Machine-learning estimates, not calculations

crystal & space group & system & method & remark & result \\
\hline
baddeleyite-type HfO$_2$ & - & $\mathrm{P_{O}}$-$\mathrm{Ca_{Hf}}$ associate & ML-HSE & - & binding energy (positive if they attract) (Ca_Hf(-2) + P_O(+5) → Ca_Hf–P_O(+3)) 3.15 eV \\
3C-SiC & - & diffusion of the $\mathrm{N_{Si}}$-$\mathrm{Vac_{Si}}$ complex, neutral & ML-estimated HSE & - & migration barrier 6.75 eV \\
ZrO2 & P42/nmc & Ru migration by the interstitial mechanism, tetragonal, charge 0 & ML-predicted r²SCAN & - & migration barrier 2.01 eV \\
alpha-Al$_2$O$_3$ & R$\bar{3}$c & $\mathrm{Na_{i}}$-$\mathrm{I_{O}}$ associate & estimated HSE & - & binding energy (positive if they attract) (I_O(+2) + Na_i(+1) → I_O–Na_i(+3)) -0.39 eV \\
diamond cubic Si & Fd-3m & In on Si's site next to O on Si's site & ML-predicted HSE & shallow levels aren't counted & transition level above valence band (0/-1) 0.99 eV \\